1. C18H12Cl3OP (space group P-1): ML-hybrid DFT (HSE06) electronic permittivity 2.9
2. PaPd4Zn5 (space group P-3m1): ML-DFT (r2SCAN) estimated band gap 0.0 eV
3. K5AsO4F2 (space group Amm2): ML-hybrid DFT (HSE06) electronic permittivity 2.2
4. 4H-SiC–a-Hf0.9Pr0.1O1.19P0.51 interface: ML-r2SCAN with hybrid band edges (remark: a learned potential made the glass; this method failed a lab check; 4f levels left out) electron barrier 0.1 eV
5. a-Al2O3 covered by TlV: ML-DFT (r2SCAN) (remark: a learned potential made the glass; this method failed a lab check) effective work function 4.0 eV
6. Ge4P3 (space group I-43d): ML-DFT (r2SCAN) phonon-limited resistivity at 300 K 42 μΩ cm
7. Sr3Mg2CdS6O24 (space group Pmn2_1): ML-hybrid DFT (HSE06) electronic permittivity 2.5
8. MgZnSi2P4 (space group I-4): ML-DFT (r2SCAN) electronic permittivity by r2SCAN 9